Surrogate-model predictions

formula; functional; work of separation W_sep [J/m^2]
NiAs(10-10) [P63/mmc]/Ru(10-10) [P63/mmc]; ML-predicted r2SCAN+rVV10; 3.26